Estimates for ideal, clean interfaces

Calculations on rhombohedral LiPb (10-11) on top of tetragonal Pt2Si (101) with ML-r2SCAN+rVV10 yield a work per unit area to separate the interface into two free surfaces of 2.33 J/m².
Calculations on the Sr (001)/NbC (110) interface with ML-r2SCAN+rVV10 (remark: this method has passed no lab check, and failed one on pairs that react) yield a reversible work per unit area to separate the interface into two free surfaces of 2.42 J/m².
With ML-r2SCAN+rVV10, we obtain for monoclinic V2O5 (001) on top of tetragonal TbVO4 (100) a work per unit area to separate the interface into two free surfaces of 0.53 J/m².
Calculations on P63/mmc Hf3Al3C5(0001) on Imma MgB7(001) with ML-r2SCAN+rVV10 (remark: this method failed a lab check: work of separation) yield a work per unit area to separate the interface into two free surfaces of 2.54 J/m².
Calculations on cubic YPt3 (100) on top of cubic LaTe (100) with ML-r2SCAN+rVV10 yield a work per unit area to separate the interface into two free surfaces of 2.82 J/m².
Calculations on hexagonal Be (10-11) on top of hexagonal CaAgAs (10-10) with ML-r2SCAN+rVV10 (remark: this method failed a lab check: work of separation) yield a work per unit area to separate the interface into two free surfaces of 1.97 J/m².
Calculations on cubic NiAl (110) on top of orthorhombic Ag2SeO4 (011) with ML-r2SCAN+rVV10 (remark: this method failed a lab check: work of separation) yield a work per unit area to separate the interface into two free surfaces of 1.91 J/m².
With ML-r2SCAN+rVV10, we obtain for Fddd Sc2S3(001) on Pm-3m K3OI(110) a work per unit area to separate the interface into two free surfaces of 1.08 J/m².
With ML-r2SCAN+rVV10, we obtain for tetragonal CuGaS2 (101) on top of orthorhombic CaBr2 (110) a work per unit area to separate the interface into two free surfaces of 0.39 J/m².
With ML-r2SCAN+rVV10, we obtain for P63/mmc Ru(0001) on P-3m1 PtTe2(0001) a work per unit area to separate the interface into two free surfaces of 2.1 J/m².
With ML-r2SCAN+rVV10, we obtain for P63/mmc Os(0001) on Fm-3m Pb(100) a work per unit area to separate the interface into two free surfaces of 2.4 J/m².
With ML-r2SCAN+rVV10, we obtain for cubic LuS (100) on top of orthorhombic Cu3Al (021) a work per unit area to separate the interface into two free surfaces of 1.89 J/m².
With ML-r2SCAN+rVV10, we obtain for hexagonal ThNi2 (0001) on top of cubic Pb (100) a work per unit area to separate the interface into two free surfaces of 2.38 J/m².
Calculations on R-3m NaN3(01-12) on Pnma SnS(100) with ML-r2SCAN+rVV10 yield a work per unit area to separate the interface into two free surfaces of 0.26 J/m².
Calculations on cubic LaS (100) on top of tetragonal Ta2Ni (110) with ML-r2SCAN+rVV10 yield a work per unit area to separate the interface into two free surfaces of 2.77 J/m².
Calculations on cubic Nb3Pt (110) on top of orthorhombic Rh2O3 (001) with ML-r2SCAN+rVV10 (remark: this method failed a lab check: work of separation) yield a work per unit area to separate the interface into two free surfaces of 5.33 J/m².